Task: estimate the ML-HSE06 result for monoclinic La5Y2Al2SbO16 [Pc].
Answer: predicted band gap 5.85 eV

Task: estimate the ML-HSE06+D3 result for triclinic ZrGa2Cu2Sn3Te8 [P1].
Answer: predicted band gap 0.78 eV

Task: estimate the ML-HSE06 result for orthorhombic KCd(CS)2I [Cmcm].
Answer: predicted band gap 3.42 eV

Task: estimate the ML-HSE06 with spin-orbit coupling result for rhombohedral YAl3(BO3)3(OH)3 [R3].
Answer: predicted band gap 7.61 eV

Task: estimate the ML-HSE06 result for triclinic CaF4 [P-1].
Answer: predicted band gap 4.33 eV

Q: What does ML-HSE06 give for orthorhombic Ca2Cr12RhSe18 [Cmm2]?
A: The predicted band gap is 0.27 eV.

Q: What does ML-HSE06 give for monoclinic Na2ScInSe4 [P2/m]?
A: The predicted band gap is 1.55 eV.

Q: What does ML-HSE06 give for cubic Ti2MnMo21Se24S24 [F-43m]?
A: The predicted band gap is 0.39 eV.

Task: estimate the ML-G0W0 with spin-orbit coupling result for orthorhombic ordered LiVSe0.5S1.5 [Pmc21].
Answer: predicted band gap 0.88 eV

Q: What does ML-DD-RSH-CAM with spin-orbit coupling give for cubic Na3SeF [Pm-3m]?
A: The predicted band gap is 4.81 eV.

Q: What does ML-HSE06 give for rhombohedral K3Zr(SeI4)3F [R3]?
A: The predicted band gap is 2.06 eV.

Task: estimate the ML-HSE06 result for triclinic Ce5IrOs3S16 [P-1].
Answer: predicted band gap 0.62 eV